Values estimated by a neural network for known or invented materials (not simulated directly):

Calculations on the neutral tellurium vacancy in Ir1 Nb1 Te5 (Cmcm, No. 63) (tellurium-rich environment) with ML-r²SCAN yield an energy of formation of 1.5 eV.

With ML-r2SCAN+rVV10, we obtain for Cs2 S3 (Cmc2₁, No. 36) (T = 300 K) a κ_L (isotopically pure) of 0.6 W/m·K.